Wherever a method is named below, the value is a machine-learned estimate of what it would give, not a calculation or measurement. Some random noise has been added.

For the fluorine–hafnium complex (F_C–Hf_i) in 4H-SiC, the E_bind for neutral pair from neutral constituents (energy released on pairing) expected from surrogate HSE is 3.36 eV.
Using surrogate HSE, we find that the binding energy (positive if they attract) (between neutral defects) for Se_S-Si_S in zinc blende ZnS (F-43m) is about 0.2 eV.
Property: binding energy E$_b$ (neutral pair from neutral constituents, energy released on pairing); system: a pair made of a substitutional boron impurity at the silicon site and a substitutional tellurium impurity at the oxygen site (BSi–TeO) in quartz (silicon dioxide) (P3$_2$21); surrogate HSE value: about 2.6 eV.
For reference, the surrogate HSE binding energy of the complex for neutral pair from neutral constituents (energy cost of separating the pair) for the carbon-nitrogen pair (Cᵢ–Nᵢ) in A-lanthana is about 3.0 eV.
According to surrogate HSE, the Eb for neutral defects (isolated defects minus complex) for interstitial Sc next to interstitial Ta in monoclinic HfO2 (P21/c) equals -0.36 eV.
With exchange and correlation described by surrogate HSE, the binding energy (neutral defects, energy released on pairing) for a pair made of substitutional sulfur on the oxygen site and copper in an interstitial position in rutile GeO2 (P4_2/mnm, No. 136) is 0.08 eV.
Method: surrogate HSE; property: E_b for neutral pair from neutral constituents (isolated defects minus complex); structure: a defect pair of the Zr interstitial and the Mo interstitial (Zr_i–Mo_i) in 3C-silicon carbide; value: 3.5 eV.
